Machine-learning estimates for possibly hypothetical materials

Compound  Space group  Theory  ε∞
Mg2Si2Sb2PN  C2/c  ML-r2SCAN and r2SCAN+rVV10  11
Na9Ti4Ge2Cl3O15  F222  ML-r2SCAN and r2SCAN+rVV10  3.2
CaP2O6 (calcium metaphosphate)  P2_1/c  ML-r2SCAN  2.5
K2CeCoO4  I-4  ML-HSE06  3.6